ZnSb$_2$ (space group I4$_1$22) was studied in ML-r²SCAN+rVV10, where its mean electron effective mass equals 0.141 m_e.
Within an ML model of a dielectric-dependent hybrid + SOC, the Sr$_{0.5}$Pb$_{0.5}$TiO$_3$/SrSnO$_3$ heterojunction grown on GdScO$_3$(001) (remark: this method failed a lab check) is found to have a hole barrier from the first layer into the second of 1.74 eV.
Within an ML model of a dielectric-dependent hybrid + SOC, Sr0.5Ca0.5SnO3/Sr0.5Pb0.5TiO3 on LaAlO3(001) (remark: this method failed a lab check) is found to have an electron barrier from the first layer into the second of -0.77 eV.
Within ML-r2SCAN, amorphous 51.5Y$_2$O$_3$–30.3SiO$_2$–18.2TiO$_2$ (mol%) (remark: a learned potential made the glass) is found to have a formation energy of -3.47 eV/atom.
Within ML-r²SCAN+rVV10 with HSE06 band edges, Mn on Pt's site in Pt16Sn15S17 (space group R3) (in the growth that favours it most) (remark: further charges may be stable) is found to have a formation energy with Fermi level in mid gap of 0.58 eV.
Within ML-r2SCAN, ordered CaTe$_{0.25}$Se$_{0.75}$(0001) surface (space group R3m) is found to have an ionization energy of 5.23 eV.
Within ML-r²SCAN+rVV10, GaB$_{26}$As$_{27}$ (space group C2) is found to have a mean lattice thermal conductivity with one isotope of each element at 300 K by the Boltzmann equation in r2SCAN of 151 W/(m K).
Within ML-r²SCAN+rVV10, the V(110)–Ti-terminated TiB$_2$(0001) (aluminium diboride structure) interface (remark: this method failed a lab check) is found to have a work of separation of 5.07 J/m².
Within ML-HSE06, SmAl3Pb5O14 (space group P42/m) is found to have an electronic permittivity of 4.91.
Within ML-r²SCAN with HSE06's shift, amorphous Sb6Te46Se48 (remark: a learned potential made the glass; this method failed a lab check) is found to have an estimated Tauc gap of 0.71 eV.
TiInGaSiBiS6 (space group P212121) was studied in ML-r²SCAN+rVV10, where its mean electron effective mass equals 2.09 m_e.
Zn on top of AlN(0001) was studied in ML-r2SCAN, where its interface energy equals 1.66 J/m².
Ca$_5$Si$_3$ on top of AlN(10$\bar{1}$0) was studied in ML-r2SCAN, where its interface energy equals 1.54 J/m².
Within an ML model of the study of a defect (r²SCAN, against HSE06's band edges, with one trapped carrier's self-interaction removed), a substitutional Ni impurity at the Ta site in lithium metatantalate (space group R3c) (remark: further charges may be stable) is found to have a defect's formation energy in mid-gap, under the growth that favours it of 1.48 eV.
Within ML-r2SCAN, orthorhombic Sr₄ErGeO₇ (space group Cmce) (remark: 4f levels left out) is found to have an estimated band gap of 0.30 eV.
Within ML-r²SCAN+rVV10, P6/mmm NbAu2(10-10) on P-3m1 Ag2BaS2(10-11) (remark: this method failed a lab check) is found to have a work of separation of 1.96 J/m².